intermetallic RbPb2In2 (101) surface (I4/mmm, No. 139) | ML-r2SCAN+rVV10 | work function 2.9 eV
KTaO3/PbHfO3 on LaGaO3(001) | an ML model of a dielectric-dependent hybrid + spin-orbit coupling (remark: this method failed a lab check) | electron barrier from the first layer into the second 0.4 eV
intermetallic Ti2Au3 (Cmcm, No. 63) | ML-r2SCAN | mean linear thermal expansion at 300 K 12 ppm/K
Mg(0001)/MoSe2(0001), fit 2 | ML-r2SCAN+rVV10 (remark: this method failed a lab check) | work of separation 0.5 J/m²
ReSi on amorphous ZrO2 | ML-r2SCAN (remark: a learned potential made the glass; this method failed a lab check) | effective work function 4.0 eV
WSSe monolayer (Se side down)/Ir(100) | ML-r2SCAN+rVV10 with HSE06 band edges (remark: this method failed a lab check) | electron barrier 1.1 eV
intermetallic Mg2NbPd8 (015) surface (Immm, No. 71) | ML-r2SCAN | surface energy 1.6 J/m²
Ba2CoAu4Sn3 (P-4m2) | ML-r2SCAN | formation energy -0.5 eV per atom
Ru3Ti on amorphous HfO2 | ML-r2SCAN (remark: a learned potential made the glass) | unrelaxed work of separation 2.7 J/m²
Pt3Sn/c-BN(110) metal-semiconductor junction | ML-r2SCAN with HSE06 band edges (remark: this method failed a lab check) | electron barrier 2.8 eV
glassy aluminum lutetium silicon oxynitride (Lu/(Al+Lu+Si) = 0.2, Si/(Al+Lu+Si) = 0.04, N/(N+O) = 0.5) | ML-r2SCAN (remark: a learned potential made the glass) | static dielectric constant 11
olivine-type Mg2SnS4 (001) surface, from the bulk band edges | ML-r2SCAN | ionization potential 6.7 eV
intermetallic La3Rh2Zn9 (112) surface (Immm, No. 71) | ML-r2SCAN | work function 3.4 eV
ScAl4In3Co8O24 (P21/c, No. 14) | ML-HSE06 | predicted band gap 3.8 eV
CaGa2AlON3 (R3m, No. 160), point defect V_O | ML-r2SCAN with HSE06 band edges (remark: further charges may be stable) | transition level above valence band (0/-1) 3.5 eV
a-ZrO2 covered by BaMo | ML-r2SCAN (remark: a learned potential made the glass) | unrelaxed work of separation 2.7 J/m²